rubidium sodium silver sulfide (Rb2NaAgS2) [Ibam, No. 72]
functional: ML-r2SCAN meta-GGA
non-SOC r2SCAN band gap: 2.17 eV

Na2GeO6H6 [P21/c, No. 14]
functional: ML-r2SCAN meta-GGA
non-SOC r2SCAN band gap: 5.00 eV

Ir2NiTiMgHfO10 [C2, No. 5]
functional: ML-r2SCAN meta-GGA
non-SOC r2SCAN band gap: 0.42 eV

BaSO3 [P1, No. 1]
functional: ML-r2SCAN meta-GGA
non-SOC r2SCAN band gap: 4.70 eV

Y6Si3N10 [R-3c]
functional: ML-r2SCAN meta-GGA
non-SOC r2SCAN band gap: 2.42 eV

InScCaGe2S8 [P-1, No. 2]
functional: ML-r2SCAN meta-GGA
non-SOC r2SCAN band gap: 2.16 eV

Al3Sn3SbSi2O14 [P321, No. 150]
functional: ML-r2SCAN meta-GGA
non-SOC r2SCAN band gap: 3.27 eV

dysprosium selenide (DySe2) [P21/c, No. 14]
functional: ML-r2SCAN meta-GGA
remark: 4f levels left out
non-SOC r2SCAN band gap: 0.23 eV